Machine-learning estimates, not calculations

- m-hafnia, beryllium dopant on a hafnium site next to a lutetium dopant on a hafnium site: ML-predicted HSE06 hybrid DFT binding energy of the complex (neutral pair from neutral constituents, positive = bound) 1.33 eV
- 3C-SiC [F-43m], Be on Si's site next to P on Si's site: ML-predicted HSE06 hybrid DFT binding energy of the complex (Fermi energy at the valence band edge, positive = bound) 0.14 eV
- cubic Y2O3 [Ia-3], Na on Y's site next to interstitial Fe: estimated HSE06 hybrid DFT binding energy of the complex (Na<sub>Y</sub> (q = -2) + Fe<sub>i</sub> (q = +2) -> (Na<sub>Y</sub>–Fe<sub>i</sub>) (q = 0), positive = bound) 1.86 eV
- argutite (germania), chlorine dopant on an oxygen site next to a magnesium dopant on a germanium site: ML-estimated HSE06 hybrid DFT binding energy of the complex (Cl<sub>O</sub> (q = +1) + Mg<sub>Ge</sub> (q = -2) -> (Cl<sub>O</sub>–Mg<sub>Ge</sub>) (q = -1), positive = bound) 1.36 eV
- gallium(III) nitride (GaN), manganese dopant on a gallium site next to a molybdenum dopant on a gallium site: estimated HSE06 hybrid DFT binding energy of the complex (Mn<sub>Ga</sub> (q = 0) + Mo<sub>Ga</sub> (q = +1) -> (Mn<sub>Ga</sub>–Mo<sub>Ga</sub>) (q = +1), positive = bound) 0.95 eV
- HfZrO4 [Pc], W on Zr's site next to interstitial C, an ordered alloy: estimated HSE06 hybrid DFT binding energy of the complex (W<sub>Zr</sub> (q = 0) + C<sub>i</sub> (q = -2) -> (W<sub>Zr</sub>–C<sub>i</sub>) (q = -2), positive = bound) 0.95 eV
- C [Fd-3m], N on C's site next to interstitial Cu: ML-HSE06 hybrid DFT binding energy of the complex (N<sub>C</sub> (q = 0) + Cu<sub>i</sub> (q = +1) -> (N<sub>C</sub>–Cu<sub>i</sub>) (q = +1), positive = bound) 1.45 eV
- α-Al2O3 [R-3c], Nb on Al's site next to interstitial H: ML-estimated HSE06 hybrid DFT binding energy of the complex (Nb<sub>Al</sub> (q = -1) + H<sub>i</sub> (q = -1) -> (Nb<sub>Al</sub>–H<sub>i</sub>) (q = -2), positive = bound) 0.75 eV